Formula  Space group  Theory  Estimated dE_g^dir/d ln V [eV]
monoclinic Rb$_{6}$Cr$_{2}$O$_{7}$  P2$_{1}$/c, no. 14  ML-r²SCAN+U  -0.23
C5H4NiN3O  Pnma  ML-r²SCAN+rVV10  0.56
monoclinic C$_{20}$H$_{22}$N$_{2}$O$_{10}$S$_{2}$Sr  C2/m, no. 12  ML-r²SCAN+rVV10  0.75
orthorhombic Rb$_{2}$GdP$_{2}$S$_{7}$  Fmm2, no. 42  ML-r²SCAN+rVV10  -0.20
orthorhombic Sr$_{2}$As$_{2}$O$_{7}$ (strontium diarsenate)  Pnma, no. 62  ML-DFT-r2SCAN  -2.48
monoclinic C$_{10}$H$_{12}$Si$_{4}$Se  P2$_{1}$, no. 4  ML-r²SCAN+rVV10  0.36
orthorhombic AgGaZrSe$_{4}$  C222$_{1}$, no. 20  ML-r²SCAN+rVV10  1.90
monoclinic RbCO$_{2}$N$_{5}$  P2$_{1}$/c, no. 14  ML-DFT-r2SCAN  0.60
La4As3S4  P1  ML-r²SCAN+rVV10  1.49
monoclinic RbAlH$_{2}$NbO$_{4}$F$_{3}$  C2/c, no. 15  ML-DFT-r2SCAN  -0.77
rhombohedral Rb$_{2}$Pt(IO$_{3}$)$_{6}$  R-3, no. 148  ML-DFT-r2SCAN  -0.53
C8H7ClFNO  Cc  ML-r²SCAN+rVV10  0.99
orthorhombic Si$_{2}$Ge$_{3}$C$_{2}$  Cmm2, no. 35  ML-DFT-r2SCAN  0.34
monoclinic MgMoO$_{4}$ (magnesium molybdate)  P2/c, no. 13  ML-DFT-r2SCAN  -0.64
orthorhombic Ga$_{2}$C$_{3}$N$_{3}$H$_{3}$I$_{2}$  Cmc2$_{1}$, no. 36  ML-DFT-r2SCAN  1.00
triclinic C$_{20}$H$_{18}$F$_{4}$Cu$_{2}$NiO$_{6}$  P-1, no. 2  ML-r²SCAN+rVV10  0.29